Rough figures, taken from calculations and perturbed at random.

Approximate HSE06 segregation energy from bulk GaN for zinc sitting on aluminum or gallium sites where the Al0.25Ga0.75N layer meets the underlying GaN(0001) (2.85×10¹⁴ per cm²): -0.01 eV.
What does approximate HSE06 give for the segregation energy from bulk Si0.75Ge0.25 of Mg in place of Ge or Si at the interface of Si0.75Ge0.25 on Si(110) (1.19×10¹⁴ per cm²) (remark: another sort of site lies lower; the alloy is an ordered stand-in)? about 0.12 eV.
Modelling substitutional Be on the Ge site at the GaAs/Ge(001) interface (0.78×10¹⁴ per cm²) with approximate r2SCAN, one finds that the impurity energy at the interface relative to the Ge interior is -0.66 eV.
The predicted segregation energy from bulk GaAs for interstitial copper at the interface of GaAs grown on (110)-oriented germanium (1.46×10¹⁴ per cm²) (remark: another sort of site lies lower), using approximate HSE06, is about -0.20 eV.
The approximate r2SCAN number for the segregation energy from bulk GaAs of selenium substituted for arsenic at the interface of In0.25Ga0.75As grown on GaAs(001) (1.56×10¹⁴ per cm²) is about -0.11 eV.
